Machine-learning estimates, not calculations

ML-predicted DFT-HSE06 run on 4H-SiC (P63mc), P on Si's site next to interstitial Na (remark: shallow levels aren't counted) finished: (2+/0) charge transition level below the CBM = 0.4 eV
ML-estimated DFT-HSE06 run on β-Si3N4, Sn_Si–Al_Si (remark: shallow levels aren't counted) finished: (1-/3-) charge transition level below the CBM = 1.14 eV
surrogate DFT-HSE06 run on ceria (CeO2) (No. 225), Te_O–N_O (remark: shallow levels aren't counted) finished: (5+/3+) charge transition level below the CBM = 2.14 eV
ML-DFT-HSE06 run on o-HfO2 (No. 29), Ti_Hf–P_O (remark: shallow levels aren't counted) finished: (1+/1-) charge transition level below the CBM = 3.35 eV